crystal	symmetry	theory	bulk elastic modulus [GPa]
C2 Cl1 F1 Na6 O8	C2/m, no. 12	ML-r2SCAN	42